Output of a DFT surrogate for possibly hypothetical materials (not calculations).

calcium platinum silicide (CaPt₄Si₂) (space group P4₂/mnm) / ML-DFT (r2SCAN) / formation energy per atom: -0.93 eV/atom
P6₃/mmc MnTe (10-12)/Pnma GdGaO₃ (001) heterostructure / ML-r2SCAN+rVV10 with HSE06 band edges (remark: 4f levels left out) / E_v(film) - E_v(substrate): 3.58 eV
Ni3Al2 (space group R-3m), (0001) surface / ML-RPBE / energy of hydrogen adsorption with the revised Perdew–Burke–Ernzerhof (RPBE) functional: -0.36 eV
amorphous Al44Ta30Hf26 oxide / ML-r2SCAN+rVV10 (remark: a learned potential made the glass) / elastic modulus: 130 GPa
TiSnO2F4 (space group P-1) / ML-r2SCAN+rVV10 / m_h: 4.7 m₀
hafnium iron nickel nitride (Hf₄FeNiN₂) (space group Pm) / ML-DFT (r2SCAN) / shear modulus of elasticity: 101 GPa
amorphous Ca64Zr22Hf14 / ML-DFT (r2SCAN) (remark: a learned potential made the glass) / mass density: 3.13 g cm⁻³
BaSn0.25Ti0.75O3/K0.5Na0.5SbO3 on SrTiO3(001) / an ML model of a dielectric-dependent hybrid + SOC (remark: this method failed a lab check) / E_c(second layer) - E_c(first layer): -1.74 eV
amorphous SiO2/HfO2 with an oxide layer of 75% Mg and 25% Al / ML-DFT (r2SCAN) (remark: a learned potential made the glass; this method failed a lab check; the HfO2 is largely crystalline) / threshold-voltage change (ΔV_TH): -0.254 V
Ru (0001) bonded to fluorite-type BaF₂ (110) / ML-r2SCAN+rVV10 with HSE06 band edges / n-SBH: 3.65 eV
non-crystalline 64.2SnO₂·28.9SiO₂·7Al₂O₃ / ML-r2SCAN+rVV10 (remark: a learned potential made the glass) / formation energy E_f: -2.19 eV/atom
P4mm PbTiO3(210) on Fm-3m YH2(111) / ML-r2SCAN+rVV10 (remark: this method failed a lab check) / work of separation: 1.88 J m⁻²
zirconium silver sulfide (Zr₃AgS) (space group Cmcm) / ML-r2SCAN+rVV10 / estimated band gap: 0.00 eV
calcium tin oxide (Ca₆SnO₈) (space group Fm-3m) / ML-DFT (r2SCAN) / optical dielectric constant calculated with r2SCAN: 3.32
magnesium selenide (MgSe₂) (space group Pa-3), Sb at the Se position / ML-hybrid DFT (HSE06) (remark: further charges may be stable) / (0/-) CTL above the VBM: 1.27 eV
Cu₃Au (111) bonded to β-YF3-type YF₃ (111) / ML-r2SCAN+rVV10 (remark: this method failed a lab check) / work of separation: 0.53 J m⁻²